Machine-learning estimates, not calculations

Within ML-HSE06, the C_O-Cd_Sn complex in tetragonal SnO is found to have an energy lowering upon pairing, C_O(0) + Cd_Sn(0) + 2 h⁺ → C_O–Cd_Sn(+2) of 2.57 eV. C on Si's site next to interstitial Mn in β-Si3N4 was studied in ML-estimated HSE06, where its pair binding energy at total charge +1 equals 1.88 eV. Within ML-estimated HSE06, a complex of sulfur at an oxygen site and the oxygen vacancy in monoclinic ZrO2 is found to have a binding energy (positive if they attract) (S_O(0) + v_O(0) → S_O–v_O(0)) of 0.26 eV. Within ML-predicted HSE06, Sr on Ti's site next to interstitial N in rutile TiO2 in P42/mnm is found to have a binding energy associated with Sr_Ti(0) + N_i(+3) → Sr_Ti–N_i(+3) of 0.44 eV. Lithium on the aluminum site next to a missing oxygen atom in α-Al2O3 was studied in ML-HSE06, where its binding energy (attraction positive) for Li_Al(0) + v_O(+2) → Li_Al–v_O(+2) equals 1.29 eV. Within ML-HSE06, a complex of a Zr_Ga substitution and a V_P vacancy in zinc-blende GaP is found to have a binding energy (positive if they attract) (Fermi level at the conduction band's bottom) of 1.88 eV. Carbon at an oxygen site paired with tungsten substituting for hafnium in monoclinic HfO2 was studied in estimated HSE06, where its neutral binding energy equals 3.41 eV. The 1NN complex of the Cr interstitial with the Al-on-Si substitution in α-quartz SiO2 was studied in ML-HSE06, where its binding energy, neutral complex from neutral partners equals 4.93 eV. Within ML-predicted HSE06, interstitial Be next to interstitial Li in wurtzite GaN in P63mc is found to have a charge-conserving binding energy for Be_i(+2) + Li_i(+1) + 2 e⁻ → Be_i–Li_i(+1) of -0.13 eV. Within ML-HSE06, Mg at a site normally held by Y immediately neighbouring the Y_i defect in cubic Y2O3 in Ia-3 is found to have a charge-conserving binding energy for Mg_Y(-1) + Y_i(0) → Mg_Y–Y_i(-1) of 0.62 eV. Carbon in place of one nitrogen atom next to iron substituting for aluminum in wurtzite AlN was studied in ML-predicted HSE06, where its charge-conserving binding energy for C_N(+4) + Fe_Al(0) → C_N–Fe_Al(+4) equals 1.75 eV. Vanadium (V, which isn't a vacancy) on Ge's site next to interstitial N in diamond-cubic Ge in Fd-3m was studied in ML-estimated HSE06 hybrid DFT, where its E_bind (vanadium_Ge[-] + N_i[0] -> (vanadium_Ge-N_i)[-], > 0 is attractive) equals 0.99 eV.